Surrogate-model predictions

Calculations on diffusing Re interstitials with charge +3 in Al2O3 (θ-phase) with ML-r2SCAN yield an activation energy for migration of 1.47 eV.

Calculations on Y substituting for La next to a Mn atom at an interstitial site in rhombohedral LaAlO3 with ML-HSE06 yield a charge-conserving binding energy for Y_La(0) + Mn_i(0) → Y_La–Mn_i(0) of 0.27 eV.